Rough figures, taken from calculations and perturbed at random

approximate HSE06 run on 4H-SiC in P63mc, Al on Si's site next to N on C's site finished: binding energy (positive if they attract) (Al_Si(-1) + N_C(+1) → Al_Si–N_C(0)) = 1.09 eV
approximate HSE06 run on monoclinic gallium oxide, Al(Ga)-Zn(Ga) finished: binding energy (positive if they attract) (Al_Ga(0) + Zn_Ga(0) → Al_Ga–Zn_Ga(0)) = 0.2 eV